| Compound | Symmetry | Method | Predicted band gap [eV] |
|---|---|---|---|
| RbYO₂ | R3̄m | ML-DD-RSH-CAM | 6.77 |
| Ca₂MnRh₄Sb₃ | P4̄m2 | ML-hybrid DFT (HSE06) | 0.00 |
| Cd4Te3S | P-43m | ML-GW (G0W0 from r²SCAN) | 1.63 |
| Cs₈Nb₂Se₉ | P1̄ | ML-hybrid DFT (HSE06) | 2.62 |
| Ca₂TlGe₂AsBr₂ | Amm2 | ML-hybrid DFT (HSE06) | 0.24 |
| YFeMo2O8 | P-1 | ML-hybrid DFT (HSE06) | 1.30 |
| YN | Fm3̄m | ML-hybrid DFT (HSE06) | 1.03 |
| Na₃ZrF₇ | Cm | ML-hybrid DFT (HSE06) | 8.50 |
| Ir₂GaAs | Amm2 | ML-hybrid DFT (HSE06) | 0.00 |
| GdZnPO | R-3m | ML-hybrid DFT (HSE06) | 1.92 |
| Al₂GeO₅ | Cm | ML-hybrid DFT (HSE06) | 5.63 |
| TaSbP₂N₂Cl₁₄ | P2₁/c | ML-hybrid DFT (HSE06) | 3.63 |